ML-r²SCAN predicts that CaMg6Cu6 intermetallic [R-3m, No. 166] has a ΔH_f of -0.06 eV/atom.